Surrogate-model predictions

compound, space group, system, method, migration barrier [eV]
GaN, P63mc, "Sr hopping via vacancies, wurtzite, on Ga's site, paired with a vacancy of Ga, charge -4", ML-r2SCAN, 2.62